(001) La3Nb2VO12 surface (No. 88) by ML-r2SCAN => height of occupied surface states above the valence-band maximum (VBM) 0.19 eV
(010) C3H8Re5N2YO2Os surface (No. 2) by ML-r2SCAN+rVV10 => height of occupied surface states above the valence-band maximum (VBM) 0.21 eV
(001) SrRu2B2O8 surface (No. 62) by ML-r2SCAN => height of occupied surface states above the valence-band maximum (VBM) 0.16 eV
(010) SrSO3 surface (No. 11) by ML-r2SCAN => height of occupied surface states above the valence-band maximum (VBM) 0.20 eV
GaBO3 (Pnma), (001) surface by ML-r2SCAN => height of occupied surface states above the valence-band maximum (VBM) 0.47 eV
HVF4 (I4/mcm), (100) surface by ML-r2SCAN => height of occupied surface states above the valence-band maximum (VBM) 0.32 eV
(001) C15H16O2S2 surface (No. 2) by ML-r2SCAN => height of occupied surface states above the valence-band maximum (VBM) 0.15 eV
(100) BaCaZnSbAs surface (No. 36) by ML-r2SCAN+rVV10 => height of occupied surface states above the valence-band maximum (VBM) 0.12 eV